Properties predicted by machine learning for materials that may not exist (not simulated directly).

At the ML-r2SCAN level, a (211) slab of MnZrGa (Imma) shows a surface energy of 1.7 J/m2.

According to ML-r2SCAN, a (0001) slab of TlNi3 (R-3m) has a surface energy of 0.5 J/m2.